Task: estimate the ML-r²SCAN result for Sn13Zn2CaSr3 [P4/mmm].
Answer: estimated energy gap 0.0 eV

Task: estimate the ML-HSE06 + spin-orbit coupling result for the AlAsP (P fraction 0.625)/AlAsSb (Sb fraction 0.25) heterojunction (substrate: GaP(001)) (remark: this method failed a lab check).
Answer: valence-band edge of AlAs0.375P0.625 above that of AlAs0.75Sb0.25 -0.9 eV